Q: What does ML-r²SCAN give for a-Hf<sub>16.8</sub>La<sub>10.2</sub>Si<sub>8.1</sub>O<sub>65</sub> (remark: a learned potential made the glass)?
A: The static relative permittivity is 17.